| formula | space group | method | V_d |
|---|---|---|---|
| C2H7N4O5PCa | #14 | ML-r2SCAN+rVV10 shifted to the HSE06 gap | 53.5 |
| Ti6H16N2O6 | #4 | ML-r2SCAN+rVV10 shifted to the HSE06 gap | 9.9 |
| Li2CaF4 | #12 | ML-r2SCAN+rVV10 shifted to the HSE06 gap | 109 |
| Rb2Ge2Se5 | #15 | ML-r2SCAN+rVV10 shifted to the HSE06 gap | 8.9 |
| C8H19ClTlN | P-1 | ML-r2SCAN+rVV10 shifted to the HSE06 gap | 36.5 |
| C6H12MnO14As2 | #2 | ML-r2SCAN+U+rVV10 shifted to the HSE06 gap | 37.4 |
| CaMnF4 | P1 | ML-r2SCAN+U shifted to the HSE06 gap | 82 |
| K2NaBiBr6 | #146 | ML-r2SCAN shifted to the HSE06 gap + SOC | 10.1 |
| NaLi5Br6 | #12 | ML-r2SCAN shifted to the HSE06 gap + SOC | 36.8 |
| RbK2MgF5 | #71 | ML-r2SCAN shifted to the HSE06 gap | 108 |
| Ba2FeO3 | #7 | ML-r2SCAN+U shifted to the HSE06 gap | 15.3 |
| Sr6ZnSn8P12O53 | #34 | ML-r2SCAN shifted to the HSE06 gap | 62.2 |
| Rb3MgCd2F9 | P-3m1 | ML-r2SCAN shifted to the HSE06 gap | 87 |
| LiCa2Mg12Ni4AlO20 | C2/m | ML-r2SCAN+U+rVV10 shifted to the HSE06 gap | 47.8 |
| SrCdGa4O8 | Imm2 | ML-r2SCAN shifted to the HSE06 gap | 33.7 |
| C14Cs4Cl4F6 | #2 | ML-r2SCAN+rVV10 shifted to the HSE06 gap | 23.8 |
| Cu2GeO3 | #36 | ML-r2SCAN shifted to the HSE06 gap | 10.1 |
| Sr4LuSbO8 | #65 | ML-r2SCAN shifted to the HSE06 gap | 45.3 |
| Tl2CuCdF6 | #139 | ML-r2SCAN shifted to the HSE06 gap | 44.1 |
| NaCaAsO4 | #63 | ML-r2SCAN+rVV10 shifted to the HSE06 gap | 54.0 |
| Sr(OCN)I | #62 | ML-r2SCAN shifted to the HSE06 gap | 32.1 |
| Ca2AlV3O11 | #2 | ML-r2SCAN+U shifted to the HSE06 gap | 24.6 |
| LaLiOS | #54 | ML-r2SCAN shifted to the HSE06 gap | 22.5 |
| C8H10K4O13 | #5 | ML-r2SCAN+rVV10 shifted to the HSE06 gap | 65 |
| C16H12NiZn12 | P-1 | ML-r2SCAN+rVV10 shifted to the HSE06 gap | 12.1 |
| BaNa2Si3Pb2O11 | #188 | ML-r2SCAN shifted to the HSE06 gap | 17.4 |
| RbLiHfCl6 | #163 | ML-r2SCAN+rVV10 shifted to the HSE06 gap | 35.6 |
| ScGe2F6 | C2/c | ML-r2SCAN+U+rVV10 shifted to the HSE06 gap | 24.0 |
| C25H24AgN8O3P | P1 | ML-r2SCAN+rVV10 shifted to the HSE06 gap | 24.7 |
| AlSiCN | #156 | ML-r2SCAN shifted to the HSE06 gap | 36.1 |
| C7H13Cl3SnN2 | P1 | ML-r2SCAN+rVV10 shifted to the HSE06 gap | 31.3 |
| NH5MnSe2O7 | #11 | ML-r2SCAN+U shifted to the HSE06 gap | 37.6 |